Surrogate-model predictions

Within ML-hybrid DFT (HSE06), vacancy-assisted diffusion of substitutional Mg on C sites in CSi in P6_3mc (4H, charge state -3) is found to have a migration barrier of 4.22 eV. Vacancy-assisted diffusion of substitutional K on Al sites in Al2O3 in C2/m (θ-phase, charge state -5) was studied in ML-DFT (r2SCAN), where its migration barrier equals 2.84 eV. Within surrogate DFT (r2SCAN), diffusion of interstitial W in O2Zr in P2_1/c (monoclinic, charge state 0) is found to have a migration barrier of 2.96 eV.